Values estimated by a neural network for materials that may not exist (not calculations).

At the ML-r2SCAN meta-GGA level, the (001) PdCu2Sb2 surface (P1) shows a work function of 4.63 eV.
According to ML-r2SCAN+rVV10, the (001) MgPtGe4 surface (I4/mcm) has a work function of 3.99 eV.